Estimates from a network trained on simulations (not simulated directly).

Compound & Symmetry & System & Method & Wavenumber below which vibrational modes carry 50% of the heat current [1/cm] \\
\hline
rhombohedral CaRb2As2 & R-3m, #166 & T/K = 300 & ML-r²SCAN+rVV10 & 32.9 \\
Al5As3S3 & Pmm2 & at 300 K & ML-DFT-r2SCAN & 55.3 \\